Estimates from a network trained on simulations for possibly hypothetical materials (not simulated directly).

Fm-3m TiN(100) on Pnnm RuAs2(010)
functional: ML-r2SCAN+rVV10
interface dipole: -2.14 eV

Fm-3m LiI(100) on F-43m BP(110), fit 2
functional: ML-r2SCAN+rVV10
interface dipole: -0.97 eV

Cu2CdSnTe4(001)/AlTaO4(010) junction
functional: ML-r2SCAN+rVV10
interface dipole: -0.01 eV

GaSb(110)/CaTe(100) junction
functional: ML-r2SCAN+rVV10
interface dipole: 0.66 eV

cubic SrZrO3(110)/Zn2SnO4(100) [spinel (110)] junction, lattice match 2
functional: ML-r2SCAN+rVV10
interface dipole: -0.77 eV

TaC(100)/Cu2HgGeS4(001) junction
functional: ML-r2SCAN+rVV10
interface dipole: -0.79 eV

Fm-3m KCl(100) on Ia-3 Lu2O3(110)
functional: ML-r2SCAN+rVV10
interface dipole: -0.25 eV

Li3TaO4(001)/CaSe(100) junction
functional: ML-r2SCAN+rVV10
interface dipole: -0.09 eV

Na2Se(110)/ScAlN2(010) [wurtzite (10-10)] junction
functional: ML-r2SCAN+rVV10
interface dipole: 0.09 eV

CdTe(110)/SrY2O4(001) junction
functional: ML-r2SCAN+rVV10
interface dipole: 0.73 eV

AlAsO4(01-12)/Si(100) junction, lattice match 3
functional: ML-r2SCAN+rVV10
interface dipole: 0.72 eV

FeAl6(100)/In4Sn3O12(001) junction
functional: ML-r2SCAN+rVV10
interface dipole: -0.85 eV

AlP(110)/Ag2BaSnS4(001) junction
functional: ML-r2SCAN+rVV10
interface dipole: 0.36 eV

Au(110)/CsS(011) junction, lattice match 4
functional: ML-r2SCAN+rVV10
interface dipole: 2.63 eV

MgAl2Se4(0001)/Ag2BaGeS4(001) junction
functional: ML-r2SCAN+rVV10
interface dipole: -0.24 eV

hexagonal MoTe2(0001)/NiF2(100) junction
functional: ML-r2SCAN+rVV10
interface dipole: -0.41 eV

Ag2F(10-10)/ZnF2(100) junction
functional: ML-r2SCAN+rVV10
interface dipole: -1.24 eV

SrSn(010)/BaTi2O5(10-1) junction
functional: ML-r2SCAN+rVV10
interface dipole: -1.82 eV

Pm-3m ScPt3(100) on Pnma CaMnO3(010)
functional: ML-r2SCAN+rVV10
interface dipole: -1.70 eV

P63mc CdSe(10-10) on P63/m Si3N4(10-10)
functional: ML-r2SCAN+rVV10
interface dipole: -0.63 eV

CaMoO4(101)/CaZn2As2(0001) junction
functional: ML-r2SCAN+rVV10
interface dipole: -1.47 eV

BaSi2O5(100)/Ca2V2O7(001) junction
functional: ML-r2SCAN+rVV10
interface dipole: -1.67 eV

Fm-3m Li2O(111) on I-42d ZnGeAs2(110)
functional: ML-r2SCAN+rVV10
interface dipole: -0.94 eV

F-43m SiGe(110) on R-3c Cr2O3(01-12)
functional: ML-r2SCAN+rVV10
interface dipole: 1.14 eV

P6/mmm ThNi2(0001) on R-3m Sb2Te3(0001)
functional: ML-r2SCAN+rVV10
interface dipole: 0.04 eV

YZn(110)/InAs(110) junction
functional: ML-r2SCAN+rVV10
interface dipole: -0.63 eV

R-3m RbDyO2(0001) on P63/mmc BaNiO3(11-20)
functional: ML-r2SCAN+rVV10
interface dipole: -2.89 eV

NbGe2(0001)/TiNiSn(100) junction, lattice match 3
functional: ML-r2SCAN+rVV10
interface dipole: 0.27 eV

AgAlS2(101)/SiC(110) [F-43m] junction
functional: ML-r2SCAN+rVV10
interface dipole: 0.14 eV

Pd(100)/TiS2(0001) junction
functional: ML-r2SCAN+rVV10
interface dipole: -0.76 eV

t-ZrO2(001)/B6O(01-12) junction
functional: ML-r2SCAN+rVV10
interface dipole: -0.51 eV

Mg3P2(110)/AgGaS2(101) junction
functional: ML-r2SCAN+rVV10
interface dipole: -0.74 eV